These calculated values have been blurred a little, so none is exact.

Next is the V$_\text{O}$–V$_\text{O}$ center in hafnon (HfSiO$_{4}$), where approximate r2SCAN puts the (2+/+) double donor level above the valence band at 2.6 eV.
Checked the approximate r2SCAN (0/-) acceptor level above the valence band for Ga on Zr's site next to Ge on Zr's site in monoclinic ZrO2 (P21/c) and got about 0.16 eV.
The predicted (-/3-) transition level above the valence band for the V$_\text{O}$–N$_\text{O}$ center in ferroelectric orthorhombic HfO$_{2}$ (remark: a level of N_O–v_O may be missing), using approximate HSE06, is about 5.90 eV.
Applied to N on O's site next to W on Hf's site in HfZrO4 (Pc, an ordered alloy) (remark: some electrons of N_O–W_Hf(-4) may be the host's own; some electrons of N_O–W_Hf(-5) may be the host's own; N_O–W_Hf(-5) may not be converged; a level of N_O–W_Hf may be missing), approximate PBE0 gives the (4-/5-) transition level above the valence band as 5.75 eV.
As for Al on Zn's site next to interstitial H in wurtzite ZnO (P63mc) (remark: at or just beyond a band edge in HSE06), the (2+/0) transition level above the valence band with approximate HSE06 comes out at about 2.9 eV.
Turning to the Hf$_\text{Si}$–B$_\text{Si}$ center in β-Si$_{3}$N$_{4}$ (remark: some electrons of B_Si–Hf_Si(-2) may be the host's own; some electrons of B_Si–Hf_Si(-3) may be the host's own), the approximate PBE0 (2-/3-) triple acceptor level above the valence band amounts to about 5.3 eV.
With approximate PBE0, the (0/-) acceptor level above the valence band for the F$_\text{i}$–F$_\text{i}$ center in fluorite CaF$_{2}$ is about 2.38 eV.
For the S$_\text{O}$–S$_\text{O}$ center in wurtzite ZnO (P6$_{3}$mc), the (2+/0) transition level above the valence band expected from approximate r2SCAN is about -0.6 eV.
At the approximate PBE0 level, the (+/0) donor level above the valence band for Hf on Si's site next to interstitial F in alpha-quartz SiO2 (P3221) (remark: Hf_Si–F_i(+1) can rearrange into a lower defect; the host may rearrange around Hf_Si–F_i(0); Hf_Si–F_i can rearrange into a lower defect; the host may rearrange around Hf_Si–F_i(+1)) is about 1.02 eV.
